Compound	Space group	System	Theory	Result
Pt host with Be solute at T = 700 K	-	-	ML-r2SCAN meta-GGA	ΔG_seg at grain boundaries -0.38 eV
RuSi2(20-3) surface	C2/m, monoclinic	-	ML-r2SCAN meta-GGA	E_surf 1.75 J/m²
vanadium mononitride	P-6m2, hexagonal	migration of the N vacancy, path: the easiest	ML-r2SCAN on a learned potential's paths	migration barrier 4.15 eV
NaInSnP2	R3m, rhombohedral	-	ML-r2SCAN+rVV10	electron effective mass 0.222 m_0